Estimates, from a fitted model

Each compound, then its ML-estimated static permittivity
ScCd2TaO6 30.0
Ca5Ta2Nb2O15 34.0
K2Na2Fe3Ag3S8 11.6
BaGeWO6 15.6
Cs0.83Fe1.634Hg0.086Se2 11.1
tetragonal Li11Eu12Co3O28 (space group P4/mbm, tetragonal) 16.1
YRbO2 12.9
Ba2GdTaO6 38.5
Ni6PtO8 10.5
ClMoO13Se3Yb3 13.2
Y0.08Lu0.92VO4 10.6
Ce2CoMnO6 20.0
Ba4LuO(BO3)3 11.5
Fe2.57Al0.176Ga0.044O4 20.2
As0.02Sb0.98F3 13.4
LiNi0.105Cu0.245Al0.15Co0.5O2 13.1
Sr3S4 11.5
orthorhombic BaBrCl (space group Pnma, orthorhombic) 8.3
B2MnCuO6 9.4
KTa0.45Nb0.55O3 572
trigonal Te0.99Se0.01 (space group P3121, trigonal) 39.7
Lu(AlO2)3 10.3
BeYSnO4(OH) 12.9
Sr0.87Eu0.13ZrO3 35.0